Estimates for ideal, clean interfaces

estimated r²SCAN+rVV10 run on La2O3(0001) covered by Al3Sc(111) (remark: this method failed a lab check: a work of adhesion's change between two substrates) finished: work of separation = 1.17 J/m2
estimated r²SCAN+rVV10 run on Pnma IrSi(101) on Fm-3m Ag(111) finished: work of separation = 2.41 J/m2
estimated r²SCAN+rVV10 run on CaTiO3(001) covered by Li(110) (remark: this method failed a lab check: a work of adhesion's change between two substrates) finished: work of separation = 1.28 J/m2
estimated r²SCAN+rVV10 run on Pnma SrY2O4(100) on Fd-3m Ge(111) finished: work of separation = 1.07 J/m2